Surrogate-model predictions

With surrogate HSE06, we obtain for La on In's site next to O on P's site in cubic InP (space group F-43m) an association energy for La_In(0) + O_P(0) → La_In–O_P(0) of 0.73 eV. Calculations on titanium on the hafnium site beside substitutional phosphorus on the oxygen sublattice in baddeleyite-type HfO2 with ML-HSE06 yield a binding energy (positive if they attract) (Fermi level at mid-gap) of 0.74 eV. Calculations on As substituting for Ti next to Ga on the Ti sublattice in anatase TiO2 with ML-HSE06 yield an energy released by the reaction As_Ti(+1) + Ga_Ti(0) → As_Ti–Ga_Ti(+1) of 0.22 eV. Calculations on Ag on Mg's site next to S on O's site in rock-salt MgO with ML-predicted HSE06 yield a binding energy in the neutral charge state of 0.68 eV. With ML-estimated HSE06, we obtain for Fe substituting for Al paired with the Ba_Al substitutional defect at nearest-neighbour distance in wurtzite AlN a binding energy evaluated at the conduction band's bottom of -0.27 eV. With ML-estimated HSE06, we obtain for O in place of one P atom paired with substitutional Ti on the Ga sublattice in cubic GaP a binding energy (positive if they attract) (Fermi level at the valence band's top) of 0.02 eV. With surrogate HSE06, we obtain for F on the Te sublattice paired with Sc substituting for Cd at nearest-neighbour distance in zinc-blende CdTe (space group F-43m) a binding energy for E_F pinned at the valence band's top of -0.05 eV. With estimated HSE06, we obtain for interstitial Co next to interstitial N in bulk 2H-WS2 a binding energy (positive if they attract) (Co_i(+1) + N_i(0) → Co_i–N_i(+1)) of 0.45 eV. Calculations on Al on B's site next to W on B's site in h-BN (space group P63/mmc) with surrogate HSE06 yield a binding energy (positive if they attract) (Al_B(0) + W_B(+3) → Al_B–W_B(+3)) of 0.25 eV. With ML-HSE06, we obtain for the V_S-Fe_i complex in bulk 2H-MoS2 a pair binding energy for a Fermi level at mid-gap of 2.04 eV. Calculations on the C_Si-Ga_Si pair in beta-Si3N4 (space group P63/m) with estimated HSE06 yield a defect-pair binding energy for C_Si(+1) + Ga_Si(0) → C_Si–Ga_Si(+1) of 0.61 eV. With ML-predicted HSE06, we obtain for a vacant N site next to a C atom at an interstitial site in wurtzite GaN a defect-pair binding energy for v_N(+1) + C_i(+2) → v_N–C_i(+3) of 0.58 eV. Calculations on the nearest-neighbour configuration of the Zn_C substitutional defect and the Mg-on-Si substitution in 4H-SiC with ML-predicted HSE06 yield a pair binding energy at total charge -3 of -0.64 eV. Calculations on O on C's site next to interstitial C in C (space group Fd-3m) with ML-estimated HSE06 yield a charge-conserving binding energy for O_C(-1) + C_i(0) → O_C–C_i(-1) of 5.74 eV. Calculations on the Li-on-Si substitution adjacent to interstitial Li in α-quartz SiO2 with ML-predicted HSE06 yield a binding energy at E_F = mid-gap of 3.38 eV. Calculations on a vacant Ca site in the first coordination shell of Ta occupying one Ca site in fluorite CaF2 with estimated HSE06 yield a binding energy with the Fermi level at mid-gap of 2.01 eV. With ML-HSE, we obtain for a vanadium interstitial defect adjacent to a Sn-on-Ga substitution in β-Ga2O3 a binding energy (positive if they attract) (Fermi level at mid-gap) of -0.83 eV. Calculations on Ge in place of one Al atom next to a K atom occupying a La site in rhombohedral LaAlO3 (space group R-3c) with surrogate HSE06 yield a binding energy of the complex formed via Ge_Al(0) + K_La(-2) → Ge_Al–K_La(-2) of 0.02 eV. With ML-HSE06, we obtain for Hf on Ge's site next to interstitial Ge in SiGe, ordered as zinc blende (the real alloy is random) a pair binding energy at total charge 0 of 0.56 eV. Calculations on a Cd_La substitution next to a S_O substitution in hexagonal La2O3 with ML-estimated HSE06 yield a reaction energy gain for Cd_La(-3) + S_O(0) → Cd_La–S_O(-3) of 0.97 eV. With ML-HSE06, we obtain for a vacancy of Ge next to interstitial Co in rutile GeO2 a binding energy (positive if they attract) (v_Ge(-3) + Co_i(+2) → v_Ge–Co_i(-1)) of 5.31 eV. With surrogate DFT-HSE06, we obtain for Li on In's site next to interstitial vanadium (V, which isn't a vacancy) in bixbyite In2O3 (space group Ia-3) a binding energy (positive if they attract) (Fermi level at the conduction band's bottom) of 2.96 eV. Calculations on As on Hf's site next to Zn on Hf's site in Hf0.5Zr0.5O2 in hafnia's polar orthorhombic form, with Hf and Zr in alternate (001) planes with estimated HSE06 yield a binding energy (positive if they attract) (As_Hf(+1) + Zn_Hf(0) → As_Hf–Zn_Hf(+1)) of 0.69 eV. Calculations on the Zn_Si substitutional defect and an extra N atom between lattice sites side by side in Si-I with surrogate HSE06 yield a binding energy, neutral complex from neutral partners of 1.73 eV. Calculations on a single Li interstitial with interstitial C as its nearest neighbour in bixbyite Sc2O3 with ML-predicted HSE06 yield a binding energy of the -1 complex of 1.25 eV. With ML-predicted HSE06, we obtain for the N_As-Fe_i complex in zinc-blende AlAs (space group F-43m) a neutral-state association energy of 0.23 eV. With ML-HSE06, we obtain for the C_O-Mg_Cu complex in cuprite Cu2O a binding energy, neutral complex from neutral partners of 1.73 eV. Calculations on the Ag_Zn substitutional defect with substitutional Ta on the Zn site as its nearest neighbour in B4 ZnO with surrogate HSE06 yield a binding energy (positive if they attract) (between neutral defects) of 2.16 eV. Calculations on Si on the Sr site neighboring a vanadium interstitial in tetragonal strontium titanate with estimated HSE06 yield an Eb for (Si_Sr-vanadiumᵢ)⁺⁵ from Si_Sr⁺² + vanadiumᵢ⁺³ (> 0 is attractive) of 0.66 eV. With ML-HSE06, we obtain for a complex of substitutional Y on the Zr sublattice and a Be atom at an interstitial site in m-ZrO2 a binding energy of the pair in charge state -1 of 0.16 eV. With ML-HSE06, we obtain for substitutional Ca on the Al site paired with Ga occupying one O site at nearest-neighbour distance in α-Al2O3 a binding energy (positive if they attract) (Fermi level at mid-gap) of 0.8 eV. With surrogate HSE06, we obtain for Ba at a Sn site paired with interstitial Be in rutile SnO2 (space group P42/mnm) a reaction energy gain for Ba_Sn(-2) + Be_i(+2) → Ba_Sn–Be_i(0) of 2.31 eV.